Within ML-r2SCAN+rVV10, the Pnma SrRuO3(010)/Pnma Co2Si(100) interface (remark: this method failed a lab check) is found to have a separation work of 4.2 J/m^2. Within ML-r2SCAN, La2Ga2Ge [Cmcm] is found to have a shear modulus μ of 47 GPa.